Machine-learning estimates, not calculations

Formula & Method & Remark & Work of separation per unit area [J m⁻²] \\
\hline
hexagonal C (0001)/ZrRh3 (110) interface & ML-predicted r²SCAN+rVV10 & - & 1.3 \\
MgPd (110)/Cu2O (110) interface & ML-predicted r²SCAN+rVV10 & this method failed a lab check: work of separation & 2.26 \\